Surrogate-model predictions

1. Cu(001) on Sc-ended ScB2(11−21) (aluminium diboride structure): ML-r²SCAN+rVV10 (remark: this method has passed no lab check, and failed one on pairs that react) work of separation 3 J/m²
2. hexagonal MoSe2(0001)/orthorhombic Ca3GeO(110): ML-r²SCAN+rVV10 work of separation 0.7 J/m²
3. body-centered cubic Ta(110)/tetragonal Nb4O5(101): ML-r²SCAN+rVV10 work of separation 3.2 J/m²
4. tetragonal WSi2(101)/cubic Mg3NF3(100): ML-r²SCAN+rVV10 (remark: this method failed a lab check: work of separation) work of separation 1.3 J/m²
5. ζ-Fe2N-type W2C(010)/B35 CoSn(20-21): ML-r²SCAN+rVV10 work of separation 3.6 J/m²
6. orthorhombic perovskite NaMgF3(010)/tetragonal AgAuF4(100): ML-r²SCAN+rVV10 work of separation 0.7 J/m²
7. rhombohedral Ti5Al2C3(0001)/anti-ThCr2Si2-type La2BiO2(101): ML-r²SCAN+rVV10 work of separation 2.4 J/m²
8. Cu3Au-type NbIr3(110)/trigonal Se(10-10): ML-r²SCAN+rVV10 (remark: this method failed a lab check: work of separation) work of separation 3.4 J/m²
9. Pnna GeAsSe(001) on Fd-3m ZnAl2S4(100): ML-r²SCAN+rVV10 work of separation 0.2 J/m²
10. orthorhombic Ca2Ge(100)/tetragonal Li2CN2(101): ML-r²SCAN+rVV10 work of separation 0.6 J/m²
11. orthorhombic V3B4(110)/tetragonal Ba3In2O6(001): ML-r²SCAN+rVV10 (remark: this method failed a lab check: work of separation) work of separation 1.8 J/m²
12. cubic TbHg(111)/α-B6O(0001): ML-r²SCAN+rVV10 (remark: this method failed a lab check: work of separation) work of separation 3.5 J/m²
13. cubic GaP(100)/rhombohedral BiI3(0001): ML-r²SCAN+rVV10 work of separation 0.3 J/m²
14. orthorhombic YGe(111)/orthorhombic Pd2B(010): ML-r²SCAN+rVV10 work of separation 2.4 J/m²
15. cubic Lu2Ti2O7(100)/scheelite HfGeO4(001): ML-r²SCAN+rVV10 work of separation 1.6 J/m²
16. cubic LaTe(100)/cubic V3Ge(110): ML-r²SCAN+rVV10 work of separation 2.1 J/m²
17. Fm-3m InTe(111) on I4/mmm TiGa3(112): ML-r²SCAN+rVV10 work of separation 1.1 J/m²
18. hexagonal Ti(0001)/stannite-type Cu2CdGeTe4(001): ML-r²SCAN+rVV10 (remark: this method failed a lab check: work of separation) work of separation 2.7 J/m²
19. orthorhombic HfSi2(001)/rhombohedral CaCN2(01-12): ML-r²SCAN+rVV10 (remark: this method failed a lab check: work of separation) work of separation 0.9 J/m²
20. P42/mnm Ti2N(111) on Fm-3m Ag(110): ML-r²SCAN+rVV10 work of separation 2.5 J/m²
21. tetragonal Ba2SnO4(001)/cubic perovskite RbGeI3(100): ML-r²SCAN+rVV10 work of separation 0.5 J/m²
22. hexagonal Ru(10-10)/B2 PrHg(110): ML-r²SCAN+rVV10 work of separation 3.5 J/m²
23. NaCl-type HgPo(110)/rhombohedral perovskite LaCuO3(11-20): ML-r²SCAN+rVV10 work of separation 1.3 J/m²
24. tetragonal Si3Ge(112) [diamond structure (110)]/half-Heusler ZrCoBi(110): ML-r²SCAN+rVV10 work of separation 2.4 J/m²
25. Ca(111)/SiO2(001) (α-cristobalite type): ML-r²SCAN+rVV10 (remark: this method failed a lab check: a work of adhesion's change between two substrates) work of separation 2.8 J/m²
26. L12-ordered CuAu3(100)/tetragonal Fe2B(101): ML-r²SCAN+rVV10 work of separation 3.3 J/m²
27. Cmcm CaTi2O4(001) on F-43m InSb(111)A: ML-r²SCAN+rVV10 (remark: this method failed a lab check: work of separation) work of separation 1.1 J/m²
28. hexagonal MgB2(10-11)/cubic Laves phase NdMg2(110): ML-r²SCAN+rVV10 work of separation 2.3 J/m²
29. face-centered cubic Pt(111)/Co2Si-type Ni2Ge(001): ML-r²SCAN+rVV10 work of separation 4.1 J/m²
30. tetragonal Ir3Si(101)/cubic ZrO2(111): ML-r²SCAN+rVV10 (remark: this method failed a lab check: work of separation) work of separation 1.4 J/m²
31. cubic Sc3InN(110)/tetragonal FePt(101): ML-r²SCAN+rVV10 work of separation 2.6 J/m²
32. Pbcn MgTe2O5(001) on F-43m BAs(110): ML-r²SCAN+rVV10 work of separation 0.3 J/m²